Approximate values from a learned model for known or invented materials (not calculations)

Compound	Symmetry	System	Method	κ_lat (c axis) [W/(m K)]
rhombohedral BaSrTe2	R-3m	at 300 kelvin	ML-r2SCAN+rVV10	6.9
triclinic NaTm(SeO4)2	P-1	at 300 kelvin	ML-r2SCAN meta-GGA	1.26
triclinic Y5Ga2SnBiO15	P-1	at 300 kelvin	ML-r2SCAN meta-GGA	3.9
tetragonal Ra2TeF2	I4/mmm	at 300 kelvin	ML-r2SCAN+rVV10	2.45
trigonal LuI2	P-3m1	at 300 kelvin	ML-r2SCAN+rVV10	0.59
monoclinic Tl5IO4	C2/m	at 300 kelvin	ML-r2SCAN meta-GGA	0.62
rhombohedral InHf3F15	R-3c	at 300 kelvin	ML-r2SCAN meta-GGA	2.68
monoclinic AgInGa4Te8	C2	at 300 kelvin	ML-r2SCAN+rVV10	2.35
monoclinic MgCr2SeO3	Cm	at 300 kelvin	ML-r2SCAN meta-GGA	15.3
monoclinic Cu2ZnSiTe2Se2	C2	at 300 kelvin	ML-r2SCAN meta-GGA	5.8
monoclinic Cu2MgSiTe2Se2	C2	at 300 kelvin	ML-r2SCAN meta-GGA	4.6
trigonal nickel tantalate	P321	at 300 kelvin	ML-r2SCAN+U	8.8
hexagonal CaCeN2	P63/mmc	at 300 kelvin	ML-r2SCAN meta-GGA	7.0
triclinic BaZnSb4O12	P-1	at 300 kelvin	ML-r2SCAN meta-GGA	3.9
LiCu2PSe4	I-42m	at 300 K	ML-r2SCAN meta-GGA	2.75
Li2Ta3Nb3O16	Cm	at 300 K	ML-r2SCAN meta-GGA	2.36
orthorhombic MgMnTe2	Pmc21	at 300 kelvin	ML-r2SCAN+rVV10	8.5
monoclinic LiFeAs2O7	P21	at 300 kelvin	ML-r2SCAN+U	3.37
Cs2Mg2Si2O7	P-31m	at 300 K	ML-r2SCAN meta-GGA	4.3
hexagonal Nd3USe6F3	P63/m	at 300 kelvin	ML-r2SCAN meta-GGA	1.69
Sc2O2(SeO3)	P21/c	at 300 K	ML-r2SCAN meta-GGA	3.7
monoclinic ErBi2S4Br	C2/c	at 300 kelvin	ML-r2SCAN meta-GGA	0.81
BeSi2As2	I-4m2	at 300 K	ML-r2SCAN+rVV10	73
AlF3	R-3c	at 300 K	ML-r2SCAN meta-GGA	29.2